Machine-learning estimates, not calculations

When the BaO-terminated BaSnO$_{3}$(001)–La(111) interface is calculated with ML-r2SCAN+rVV10 (remark: this method failed a lab check: a work of adhesion's change between two substrates), the work of separation is 1.21 J/m².

When a Sc$_{5}$Ge$_{3}$(0001)/Ta(111) junction is calculated with ML-r2SCAN+rVV10, the work of separation is 3.85 J/m².

When a PdSb$_{2}$(100)/V$_{3}$S(100) junction is calculated with ML-r2SCAN+rVV10, the work of separation is 2.31 J/m².

We ran ML-r2SCAN+rVV10 on a Nb$_{5}$N$_{6}$(0001)/TiO$_{2}$(101) (P4$_{2}$/mnm) junction (remark: this method failed a lab check: work of separation) and found that its work of separation is 2.46 J/m².

We ran ML-r2SCAN+rVV10 on an AlAs(110)/RbLaSe$_{2}$(10$\bar{1}$4) junction and found that its work of separation is 0.37 J/m².

When Fm-3m YSb(100) on Fm-3m HfC(100) is calculated with ML-r2SCAN+rVV10, the work of separation is 1.02 J/m².

We ran ML-r2SCAN+rVV10 on a Nb(110)/ZrTe$_{5}$(021) junction and found that its work of separation is 2.35 J/m².

We ran ML-r2SCAN+rVV10 on an YbHg(110)/Sb$_{2}$Te$_{2}$Se(0001) junction (remark: this method failed a lab check: work of separation) and found that its work of separation is 1.07 J/m².

When the IrSi(011)–Pt$_{3}$Sn(111) interface is calculated with ML-r2SCAN+rVV10 (remark: this method has passed no lab check, and failed one on pairs that react), the work of separation is 3.01 J/m².

We ran ML-r2SCAN+rVV10 on a Na(100)/CuAlTe$_{2}$(001) junction (remark: this method failed a lab check: work of separation) and found that its work of separation is 1.26 J/m².

When Pm-3m HoTl(110) on Cmcm ScGe(111) is calculated with ML-r2SCAN+rVV10, the work of separation is 1.94 J/m².

When a Ni$_{3}$S$_{2}$(10$\bar{1}$1)/Tc(0001) junction is calculated with ML-r2SCAN+rVV10, the work of separation is 2.96 J/m².

We ran ML-r2SCAN+rVV10 on a Pt$_{3}$Si(110)/Co$_{2}$FeAl(100) junction and found that its work of separation is 3.98 J/m².

When a Sb$_{2}$Te(0001)/CoPt(100) junction is calculated with ML-r2SCAN+rVV10, the work of separation is 2.25 J/m².

We ran ML-r2SCAN+rVV10 on a SrHg(110)/Co$_{2}$AlSi$_{2}$(0001) junction and found that its work of separation is 1.99 J/m².

When a Ni$_{2}$B(110)/Sc$_{2}$O$_{2}$S(0001) junction is calculated with ML-r2SCAN+rVV10 (remark: this method failed a lab check: work of separation), the work of separation is 1.36 J/m².